Surrogate-model predictions

Within ML-r2SCAN+rVV10, PtTe(0001) on an InSb(100) substrate (remark: this method failed a lab check: work of separation) is found to have a work of separation of 0.43 J/m².
MoSe₂(0001) on a Ge₂Sb₂Te₅(0001) substrate was studied in ML-r2SCAN+rVV10, where its work of separation equals 0.28 J/m².
Pm-3m HoTl(110) on F-43m BP(110) was studied in ML-r2SCAN+rVV10 (remark: this method failed a lab check: work of separation), where its work of separation equals 2.15 J/m².
HfSi(001) on an YGa₂(0001) substrate was studied in ML-r2SCAN+rVV10, where its work of separation equals 2.16 J/m².
Within ML-r2SCAN+rVV10, Pd₄S(100) on a Zr₉S₂(101) substrate is found to have a work of separation of 4.71 J/m².
Within ML-r2SCAN+rVV10, Ti₂AlC(0001) on an In₂Si₂O₇(110) substrate (remark: this method failed a lab check: work of separation) is found to have a work of separation of 3.72 J/m².
Within ML-r2SCAN+rVV10, MoSe₂(0001) on a NaErS₂(101̄4) substrate is found to have a work of separation of 0.32 J/m².
YZn(110) on a trigonal La₂O₃(011̄1) substrate was studied in ML-r2SCAN+rVV10 (remark: this method failed a lab check: work of separation), where its work of separation equals 1.22 J/m².
Within ML-r2SCAN+rVV10, P63/mmc Ru(0001) on Pm-3m HfRu(100) is found to have a work of separation of 5.16 J/m².
Within ML-r2SCAN+rVV10, K₂PtS₂(001) on a SbI₃(101̄1) substrate is found to have a work of separation of 0.34 J/m².
P63mc AlN(10-10) on P4/mmm K2PdCl4(111) was studied in ML-r2SCAN+rVV10, where its work of separation equals 0.54 J/m².
the Li(110)–Nb₂O₅(111) interface was studied in ML-r2SCAN+rVV10 (remark: this method failed a lab check: a work of adhesion's change between two substrates), where its work of separation equals 2.18 J/m².
the Rh(111)–LaGaO₃(010) interface was studied in ML-r2SCAN+rVV10 (remark: this method failed a lab check: a work of adhesion's change between two substrates), where its work of separation equals 2.1 J/m².
CuAl₂(211) on a Sb₂Te(0001) substrate was studied in ML-r2SCAN+rVV10, where its work of separation equals 0.89 J/m².
Hf₅Te₄(110) on a ZnGeN₂(010) substrate was studied in ML-r2SCAN+rVV10 (remark: this method failed a lab check: work of separation), where its work of separation equals 1.67 J/m².
Within ML-r2SCAN+rVV10, Ru(101̄1) on a GaO₂H(100) substrate (remark: this method failed a lab check: work of separation) is found to have a work of separation of 0.98 J/m².
Within ML-r2SCAN+rVV10, In(101) on a Mg₄Ta₂O₉(0001) substrate (remark: this method failed a lab check: work of separation) is found to have a work of separation of 0.6 J/m².
Ta₅B₆(010) on an Ir(100) substrate was studied in ML-r2SCAN+rVV10, where its work of separation equals 6.44 J/m².
Within ML-r2SCAN+rVV10, AgAlSe₂(101) on a MgSiAs₂(101) substrate is found to have a work of separation of 0.97 J/m².
ZrRu(100) on a BaZrN₂(001) substrate was studied in ML-r2SCAN+rVV10 (remark: this method failed a lab check: work of separation), where its work of separation equals 1.67 J/m².
P-6m2 InSe(0001) on R-3m GaGeTe(0001) was studied in ML-r2SCAN+rVV10, where its work of separation equals 0.25 J/m².
Within ML-r2SCAN+rVV10, the K(110)–baddeleyite-structured ZrO₂(001) interface (remark: this method failed a lab check: a work of adhesion's change between two substrates) is found to have a work of separation of 0.7 J/m².
Within ML-r2SCAN+rVV10, SiTe₂(0001) on a BAs(111)A substrate (remark: this method failed a lab check: work of separation) is found to have a work of separation of 1.19 J/m².
Cu₂S(101) on a LaCuO₂(011̄2) substrate was studied in ML-r2SCAN+rVV10, where its work of separation equals 0.69 J/m².